Within ML-r2SCAN, amorphous Sb75Al25 oxynitride with 17% N (remark: a learned potential made the glass) is found to have a formation energy of -1.75 eV/atom. amorphous 59.2SiO₂·28.9Y₂O₃·12La₂O₃ was studied in ML-r2SCAN (remark: a learned potential made the glass), where its formation energy equals -3.46 eV/atom. Within ML-r2SCAN+D3, amorphous Ge₁₄Sb₁₂Te₄₆Se₂₈ (remark: a learned potential made the glass) is found to have a formation energy of -0.03 eV/atom. Within ML-r2SCAN+D3, amorphous Ga₇Ge₃₀Si₁₃Te₅₀ (remark: a learned potential made the glass) is found to have a formation energy of 0.03 eV/atom. Within ML-r2SCAN+D3, amorphous Ge₃₈As₂₀Se₃₅S₇ (remark: a learned potential made the glass) is found to have a formation energy of -0.07 eV/atom. Within ML-r2SCAN+D3, amorphous Ge₄₃As₂₉Se₂₈ (remark: a learned potential made the glass) is found to have a formation energy of -0.01 eV/atom. Within ML-r2SCAN, amorphous 38.1La₂O₃·50.7SiO₂·11.2Al₂O₃ (remark: a learned potential made the glass) is found to have a formation energy of -3.42 eV/atom. amorphous As89Al11 oxide was studied in ML-r2SCAN (remark: a learned potential made the glass), where its formation energy equals -1.93 eV/atom. amorphous 52SiO₂·33SrO·15GeO₂ was studied in ML-r2SCAN (remark: a learned potential made the glass), where its formation energy equals -2.94 eV/atom. amorphous As17Sb23Ga10S50 was studied in ML-r2SCAN+D3 (remark: a learned potential made the glass), where its formation energy equals -0.24 eV/atom. amorphous Ge₁₃Si₈As₂₆Te₁₉Se₃₄ was studied in ML-r2SCAN+D3 (remark: a learned potential made the glass), where its formation energy equals -0.06 eV/atom. amorphous Si56Sc36Ta8 oxide was studied in ML-r2SCAN (remark: a learned potential made the glass), where its formation energy equals -3.16 eV/atom. amorphous Ga₅₁Ge₄₀As₉ was studied in ML-r2SCAN+D3 (remark: a learned potential made the glass), where its formation energy equals -0.31 eV/atom. Within ML-r2SCAN+D3, amorphous Ga₇Ge₁₂As₃₀S₅₁ (remark: a learned potential made the glass) is found to have a formation energy of -0.20 eV/atom. Within ML-r2SCAN+D3, amorphous As₂₈Se₃₇S₃₅ (remark: a learned potential made the glass) is found to have a formation energy of 0.01 eV/atom. Within ML-r2SCAN+D3, amorphous Ga₁₄Ge₁₇As₅Se₄₀S₂₄ (remark: a learned potential made the glass) is found to have a formation energy of -0.33 eV/atom. Within ML-r2SCAN+D3, amorphous Ga₁₁Ge₁₃Te₇₆ (remark: a learned potential made the glass) is found to have a formation energy of -0.02 eV/atom. Within ML-r2SCAN, amorphous Si97Ti3 oxynitride with 12% N (remark: a learned potential made the glass) is found to have a formation energy of -2.65 eV/atom. Within ML-r2SCAN, amorphous (Al₂O₃)₀.₈₂(Ta₂O₅)₀.₁₂(Y₂O₃)₀.₀₆ (remark: a learned potential made the glass) is found to have a formation energy of -3.13 eV/atom. Within ML-r2SCAN, amorphous Si84Sr16 oxide (remark: a learned potential made the glass) is found to have a formation energy of -2.98 eV/atom. amorphous As₅₆Se₄₄ was studied in ML-r2SCAN+D3 (remark: a learned potential made the glass), where its formation energy equals 0.02 eV/atom. Within ML-r2SCAN, amorphous Si₀.₄₃La₀.₃₈Al₀.₁₉O₁.₅₆₅N₀.₁ (remark: a learned potential made the glass) is found to have a formation energy of -3.18 eV/atom. Within ML-r2SCAN+D3, amorphous Ga₁₃Ge₉As₂₆Se₅₂ (remark: a learned potential made the glass) is found to have a formation energy of -0.21 eV/atom. Within ML-r2SCAN, amorphous Sr40Si33Al27 oxide (remark: a learned potential made the glass) is found to have a formation energy of -3.18 eV/atom.